Neural-network predictions for materials that may not exist:

At the ML model of the study of adsorption in HSE06+D4 (starting from r²SCAN's structures) level, the V<sub>2</sub>GeC (0001) surface (space group P6<sub>3</sub>/mmc, no. 194) shows an energy change on nitrogen adsorption using the HSE06 hybrid functional with Grimme's D4 dispersion of -2.35 eV. According to ML-RPBE, the PdBaSe (130) surface (space group Cmcm, no. 63) has an E<sub>ads</sub>(H) from RPBE of 0.35 eV. At the ML-r2SCAN meta-GGA level, the Sn<sub>4</sub>HfSr<sub>18</sub>O<sub>28</sub> (10-2) surface (space group P2<sub>1</sub>, no. 4) shows a ΔE_H<sub>2</sub>O* (r2SCAN) of -1.14 eV. At the ML-r2SCAN meta-GGA level, the (001) surface of MoCo (space group I41/amd) shows a ΔE_H<sub>2</sub>O* (r2SCAN) of -0.70 eV. At the ML-RPBE level, the Zr<sub>2</sub>B (0001) surface (space group R-3m, no. 166) shows a RPBE adsorption energy of CH<sub>3</sub> of -0.17 eV. According to an ML model of the study of adsorption in HSE06+D4 (starting from r²SCAN's structures), the (010) surface of AgCu3S2 (space group Ibam) has an energy change on hydrogen adsorption using the HSE06 hybrid functional with Grimme's D4 dispersion of 1.08 eV. According to ML-RPBE, the Ti<sub>2</sub>N (001) surface (space group I4<sub>1</sub>/amd, no. 141) has a RPBE adsorption energy of OOH of 1.94 eV. At the ML-RPBE level, the (110) surface of MgGeP2 (space group I-42d) shows an E<sub>ads</sub>(H) from RPBE of -0.10 eV. According to an ML model of the study of adsorption in HSE06+D4 (starting from r²SCAN's structures), the Pb<sub>2</sub>Pd<sub>4</sub>ThLa<sub>3</sub> (311) surface (space group P4/mbm, no. 127) has an energy change on nitrogen adsorption using the HSE06 hybrid functional with Grimme's D4 dispersion of -1.94 eV. According to ML-RPBE, the Mo<sub>6</sub>DyS<sub>8</sub> (11-22) surface (space group P3, no. 143) has a RPBE adsorption energy of OH of -0.51 eV. At the ML-r2SCAN meta-GGA level, the SnCuBa (11-21) surface (space group P-62m, no. 189) shows a ΔE_CO* (r2SCAN) of -1.19 eV. According to ML-RPBE, the (01-12) surface of Ga2V5O3 (space group R-3m) has an E<sub>ads</sub>(N) from RPBE of -0.87 eV. At the ML-RPBE level, the Ga<sub>3</sub>NiTa<sub>2</sub> (111) surface (space group Fmmm, no. 69) shows a RPBE adsorption energy of CH<sub>3</sub> of 0.37 eV. According to an ML model of the study of adsorption in HSE06+D4 (starting from r²SCAN's structures), the RuNbNa<sub>2</sub> (110) surface (space group Fm-3m, no. 225) has a CO adsorption energy (HSE06+D4) of -2.06 eV. According to ML-RPBE, the Pd<sub>3</sub>Ca<sub>2</sub>Sc (01-12) surface (space group R-3m, no. 166) has an E<sub>ads</sub>(N) from RPBE of -0.61 eV. At the ML-BEEF-vdW, on RPBE's structures level, the Ga<sub>4</sub>CuIr (001) surface (space group I4<sub>1</sub>/amd, no. 141) shows a BEEF-vdW-computed energy of adsorption for CO of -0.83 eV.